Machine-learning estimates, not calculations

## I-42d CuAlS2(110) on R-3c PrAlO3(10-14)
ML-r2SCAN+rVV10 results
work of separation (WoS): 1.06 J/m2

## SrMg (111) [Pm3̄m]/CaAg (001) [Cmcm] interface
ML-r2SCAN+rVV10 results
work of separation (WoS): 1.3 J/m2